Machine-learning estimates for real and hypothetical materials (not simulated directly).

Calculations on Lu4In2O9 (P-3c1) with ML-r²SCAN yield a first-moment Debye temperature of 592 K.
With ML-r²SCAN, we obtain for Sn2Ag3Mg3AsP4 (R3) a first-moment Debye temperature of 339 K.
Calculations on Na(H3PO4)(H2PO4) (P21/c) with ML-r²SCAN yield a first-moment Debye temperature of 1592 K.
Calculations on Ca2CdAs2 (Cmc21) with ML-r2SCAN+rVV10 yield a first-moment Debye temperature of 276 K.
Calculations on AgGaZrMg3Se2O5 (P-1) with ML-r²SCAN yield a first-moment Debye temperature of 563 K.
Calculations on Ir7Dy4C6 (Im-3m) with ML-r²SCAN yield a first-moment Debye temperature of 513 K.
With ML-r2SCAN+U, we obtain for WSrCl5 (C2/c) a first-moment Debye temperature of 306 K.
Calculations on BaRbBS3 (P2_1/c) with ML-r²SCAN yield a first-moment Debye temperature of 450 K.
With ML-r²SCAN, we obtain for Mg6FeNiSe4S4 (P-1) a first-moment Debye temperature of 373 K.
With ML-r²SCAN, we obtain for WBiU2Ca4O12 (P-1) a first-moment Debye temperature of 556 K.
With ML-r²SCAN, we obtain for spinel Sc2MnSe4 a first-moment Debye temperature of 306 K.
Calculations on ScYSi (Pnma) with ML-r²SCAN yield a first-moment Debye temperature of 353 K.
With ML-r²SCAN, we obtain for AgRbF3 (Pnma) a first-moment Debye temperature of 334 K.
With ML-r²SCAN, we obtain for Co8As7N (F-43m) a first-moment Debye temperature of 419 K.
With ML-r²SCAN, we obtain for SrSi2 (Pnma) a first-moment Debye temperature of 395 K.
With ML-r²SCAN, we obtain for AlSrGeO5 (P3) a first-moment Debye temperature of 758 K.